Estimates from a network trained on simulations for materials that may not exist:

* ZnSiAs2(110)/hexagonal GaN(10-10) interface: ML-r2SCAN+rVV10 with HSE06 band edges valence band lineup (ZnSiAs2 measured from GaN) 1.62 eV
* WS2(0001)/Li2CeP2(0001) interface: ML-r2SCAN+rVV10 with HSE06 band edges valence band lineup (WS2 measured from Li2CeP2) -0.69 eV
* LiF(100)/KZnF3(110) interface: ML-r2SCAN+rVV10 with HSE06 band edges valence band lineup (LiF measured from KZnF3) -0.67 eV
* R-3 SbI3(0001) on P-3m1 HfS2(0001): ML-r2SCAN+rVV10 with HSE06 band edges valence band lineup (SbI3 measured from HfS2) 0.60 eV